Estimates for ideal, clean interfaces

compound  method  remark  result
tetragonal Cu<sub>2</sub>CdSnS<sub>4</sub>(001)/cubic CuBr(100)  ML-r²SCAN+rVV10  -  work per unit area to separate the interface into two free surfaces 0.8 J/m^2
tetragonal Ti<sub>2</sub>N(110)/cubic Mo<sub>3</sub>Ge(111)  ML-r²SCAN+rVV10  -  work per unit area to separate the interface into two free surfaces 4.7 J/m^2
D03-ordered Fe<sub>3</sub>Al(100)/hexagonal ScB<sub>2</sub>(11-20)  ML-r²SCAN+rVV10  -  work per unit area to separate the interface into two free surfaces 4.4 J/m^2
cubic Mg<sub>3</sub>NF<sub>3</sub>(100)/hexagonal InN(11-20)  ML-r²SCAN+rVV10  -  work per unit area to separate the interface into two free surfaces 1.5 J/m^2
Sr(001)/diamond-type C(110) interface  ML-r²SCAN+rVV10  this method failed its lab check  reversible work per unit area to separate the interface into two free surfaces 2.2 J/m^2
Fd-3m ScNi2(100) on Fm-3m ErSb(100)  ML-r²SCAN+rVV10  -  work per unit area to separate the interface into two free surfaces 2.2 J/m^2
tetragonal Nb<sub>4</sub>O<sub>5</sub>(100)/rhombohedral NaErS<sub>2</sub>(10-14)  ML-r²SCAN+rVV10  this method failed a lab check: work of separation  work per unit area to separate the interface into two free surfaces 1.6 J/m^2
monoclinic Ni<sub>3</sub>Sn<sub>4</sub>(001)/orthorhombic Zn<sub>2</sub>SnO<sub>4</sub>(101) [spinel (111)]  ML-r²SCAN+rVV10  this method failed a lab check: work of separation  work per unit area to separate the interface into two free surfaces 1.3 J/m^2
cubic Laves phase LuIr<sub>2</sub>(110)/tetragonal BaMoO<sub>4</sub>(112)  ML-r²SCAN+rVV10  this method failed a lab check: work of separation  work per unit area to separate the interface into two free surfaces 1.3 J/m^2
P63/mmc Hf(10-10) on Cmcm Hf3AlN(001)  ML-r²SCAN+rVV10  -  work per unit area to separate the interface into two free surfaces 3.7 J/m^2
hexagonal La(0001)/face-centered cubic Al(100)  ML-r²SCAN+rVV10  -  work per unit area to separate the interface into two free surfaces 2.3 J/m^2
face-centered cubic Pd(100)/orthorhombic Y<sub>3</sub>Ge<sub>5</sub>(011)  ML-r²SCAN+rVV10  -  work per unit area to separate the interface into two free surfaces 3.8 J/m^2